Rough figures, taken from calculations and perturbed at random.

Property: shift of the electron barrier; system: substitutional C on Si site 3 (4 Ti and 2 Si neighbors) in layer 1 of the a-Ti₀.₅₀Si₀.₅₀/Si interface (sample 7); approximate r²SCAN (VASP, relaxed) value: about -0.05 eV.
Approximate HSE06 (Ansatz, unrelaxed) puts the shift of the electron barrier for Si-site Ga at the junction of amorphous Ti₀.₅₀(Si,Ge)0.50 with Si₀.₅Ge₀.₅ (sample no. 13, layer 3, site no. 2, local environment: 1 Ge, 3 Si) at about 0.27 eV.
Going by approximate HSE06+SOC, the shift of the electron barrier for Sn for Ge in plane 4 (site 5, with 1 Ge and 3 Si as neighbours) at a contact of amorphous Ti0.50(Si,Ge)0.50 on Si0.5Ge0.5, wide sample 3 should be 0.1 eV.
Evaluating the shift of the electron barrier for Si-site C at the junction of amorphous Ti₀.₆₂(Si,Ge)0.38 with Si₀.₅Ge₀.₅ (sample no. 1, layer 3, site no. 1, local environment: 2 Ge, 2 Si) with approximate HSE06+SOC gives -0.12 eV.
The shift of the electron barrier for As for Si in plane 2 (site 4, with 1 Ti and 4 Si as neighbours) at a contact of amorphous Ti0.50Si0.50 on Si, sample 15, according to approximate HSE06+SOC, is -0.5 eV.
